Throughout this document, values are a machine-learned model's estimates of what the named functional would produce, not calculations or measurements. Some random noise has been added.

[estimated HSE06] The binding energy (neutral pair relative to its separate neutral parts, positive if bound) for the 1NN complex of Fe at a site normally held by W with a single C atom replacing S in WS2 (P63/mmc) is about 1.24 eV.
For a layer of Cr(110) on a substrate of C-ended WC(0001) (tungsten carbide structure) with 3.4 Ti atoms per square nanometre sandwiched between them (remark: not checked against measurements), estimated r2SCAN gives the interfacial work of separation (both surfaces relaxed, impurity retained by the one that binds it more strongly) as 5.34 J/m2.
Based on estimated r2SCAN, the segregation energy (best interface site versus semiconductor bulk, negative values favour pile-up) for the Be_Si substitutional defect placed at the LaB6-on-Si(001) interface (remark: an idealized interface) is estimated at -2.1 eV.
The estimated r2SCAN result for the interface segregation energy (lowest-energy interface site minus semiconductor bulk site) of C on the Ge sublattice at the buried interface of CoSi2-covered Ge(111) (remark: an idealized interface) is about 1.2 eV.
The predicted defect-defect binding energy for a complex of the Mn_i defect and Y occupying one Ga site at nearest-neighbour separation in zinc-blende GaSb (remark: all defects neutral), using estimated HSE06, is 0.8 eV.
The entry for substitutional Mo on the Hf site next to the O vacancy in hafnon, HfSiO4 records the estimated HSE06 pairing energy (isolated neutral defects minus neutral pair, positive if bound) as about 3.58 eV.
